Predictions of a model fitted to DFT for materials that may not exist (not first-principles results):

When GaP0.5625Sb0.4375/Si on Si(001) is calculated with ML-HSE06+SOC, the estimated energy gap of GaP0.5625Sb0.4375 is 0.71 eV. When the In0.6875Ga0.3125As0.875Sb0.125/In0.375Al0.625As0.5Sb0.5 interface, strained to AlAs0.125Sb0.875 (001) is calculated with ML-HSE06+SOC, the estimated energy gap of In0.6875Ga0.3125As0.875Sb0.125 is 0.153 eV. When the In0.5Al0.0625Ga0.4375As/In0.5625Al0.4375As interface, strained to InAs (001) is calculated with ML-HSE06+SOC, the estimated energy gap of In0.5Al0.0625Ga0.4375As is 0.364 eV. We ran ML-HSE06+SOC on the InP0.625Sb0.375/Zn0.6875Mg0.3125Te interface, strained to MgS0.3125Te0.6875 (001) and found that its estimated energy gap of InP0.625Sb0.375 is 0.396 eV. We ran ML-HSE06+SOC on the GaAs0.5P0.5/In0.25Al0.75P interface, strained to GaAs (001) and found that its estimated energy gap of GaAs0.5P0.5 is 1.72 eV. We ran ML-HSE06+SOC on the In0.4375Ga0.5625As/In0.125Al0.1875Ga0.6875As interface, strained to GaAs (001) and found that its estimated energy gap of In0.4375Ga0.5625As is 0.80 eV. We ran ML-HSE06+SOC on the GaAs0.4375P0.375Sb0.1875/Al0.625Ga0.375As interface, strained to Ge (001) and found that its estimated energy gap of GaAs0.4375P0.375Sb0.1875 is 1.35 eV. We ran ML-HSE06+SOC on the Zn0.8125Cd0.1875S0.0625Se0.9375/InP interface, strained to GaAs (001) and found that its estimated energy gap of Zn0.8125Cd0.1875S0.0625Se0.9375 is 2.09 eV. We ran ML-HSE06+SOC on the Ge0.875Sn0.125/Si0.3125Ge0.6875 interface, strained to Si (001) and found that its estimated energy gap of Ge0.875Sn0.125 is 0.196 eV. When the In0.3125Ga0.6875As/In0.4375Al0.5625As0.8125P0.1875 interface, strained to In0.625Al0.375As (001) is calculated with ML-HSE06+SOC, the estimated energy gap of In0.3125Ga0.6875As is 0.497 eV. We ran ML-HSE06+SOC on the In0.625Al0.375P/Zn0.5625Cd0.3125Mg0.125Se interface, strained to GaAs (001) and found that its estimated energy gap of In0.625Al0.375P is 2.21 eV. We ran ML-HSE06+SOC on the In0.0625Al0.9375N/In0.125Al0.1875Ga0.6875N interface, strained to Al0.1875Ga0.8125N (0001) and found that its estimated energy gap of In0.0625Al0.9375N is 4.85 eV. We ran ML-HSE06+SOC on the Hg0.6875Cd0.3125Te/Zn0.1875Cd0.4375Mg0.375Te interface, strained to CdTe (001) and found that its estimated energy gap of Hg0.6875Cd0.3125Te is 0.135 eV. When In0.5625Ga0.4375As/In0.75Al0.25P on AlAs(001) is calculated with ML-HSE06+SOC, the estimated energy gap of In0.5625Ga0.4375As is 0.68 eV. We ran ML-HSE06+SOC on In0.5Ga0.5As/In0.25Al0.75As0.6875Sb0.3125 on In0.8125Al0.1875As(001) and found that its estimated energy gap of In0.5Ga0.5As is 0.428 eV. We ran ML-HSE06+SOC on the GaAs0.5Sb0.5/In0.375Al0.25Ga0.375As interface, strained to Hg0.25Cd0.75S (001) and found that its estimated energy gap of GaAs0.5Sb0.5 is 0.74 eV. When the CdS0.4375Se0.3125Te0.25/MgSe interface, strained to InP (001) is calculated with ML-HSE06+SOC, the estimated energy gap of CdS0.4375Se0.3125Te0.25 is 1.25 eV. When the Al0.1875Ga0.8125N/In0.125Al0.375Ga0.5N interface, strained to GaN (0001) is calculated with ML-HSE06+SOC, the estimated energy gap of Al0.1875Ga0.8125N is 3.58 eV. When InAs/Zn0.125Cd0.5625Mg0.3125S0.5Se0.5 on InP(001) is calculated with ML-HSE06+SOC, the estimated energy gap of InAs is 0.335 eV. We ran ML-HSE06+SOC on the InSb/Hg0.4375Zn0.5625S interface, strained to InP (001) and found that its estimated energy gap of InSb is 0.112 eV. We ran ML-HSE06+SOC on the CdSe/In0.25Al0.75As0.1875Sb0.8125 interface, strained to InAs (001) and found that its estimated energy gap of CdSe is 1.32 eV. We ran ML-HSE06+SOC on the In0.625Ga0.375As/AlAs0.625Sb0.375 interface, strained to InP (001) and found that its estimated energy gap of In0.625Ga0.375As is 0.528 eV. We ran ML-HSE06+SOC on Zn0.6875Cd0.3125Se/GaAs0.0625Sb0.9375 on Ge(110) and found that its estimated energy gap of Zn0.6875Cd0.3125Se is 1.94 eV. We ran ML-HSE06+SOC on the Ge/ZnS0.4375Te0.5625 interface, strained to GaAs (001) and found that its estimated energy gap of Ge is 0.71 eV.